Properties predicted by machine learning for possibly hypothetical materials (not calculations).

| compound | space group | theory | elastic tensor component C11 [GPa] |
|---|---|---|---|
| tetragonal Mg(BBr4)2 | P4_2/m, No. 84 | ML-r2SCAN | 19 |
| tetragonal Ce2TiNbW2N6 | I4/mmm, No. 139 | ML-r2SCAN | 465 |
| monoclinic V3Te4 | C2/m, No. 12 | ML-r2SCAN | 101 |
| monoclinic HfSc14Zn2IrPd2 | C2, No. 5 | ML-r2SCAN | 121 |
| tetragonal Y2Pd2Pt4Si | P4/mmm, No. 123 | ML-r2SCAN | 228 |
| Fe5Si3Mo2Ir7 | Pm | ML-r2SCAN | 425 |
| triclinic LaAgInBi2 | P-1, No. 2 | ML-r2SCAN | 80 |
| monoclinic IrBi4Br2 | C2/m, No. 12 | ML-r²SCAN+rVV10 | 34 |
| tetragonal CaGe(BO3)2 | P-4, No. 81 | ML-r2SCAN | 297 |
| orthorhombic InFeAl2 | Cmcm, No. 63 | ML-r2SCAN | 157 |
| BaCo2Ga5 | P2 | ML-r2SCAN | 129 |
| hexagonal Ra3SbN | P6_3/mmc, No. 194 | ML-r²SCAN+rVV10 | 53 |
| ScTiFe5Co5 | F-43m | ML-r2SCAN | 239 |
| rhombohedral Y3ScZn4 | R-3m, No. 166 | ML-r2SCAN | 126 |
| trigonal Ni2Al2Si | P-3m1, No. 164 | ML-r2SCAN | 300 |
| Sr2TaSOF5 | P-1 | ML-r²SCAN+rVV10 | 95 |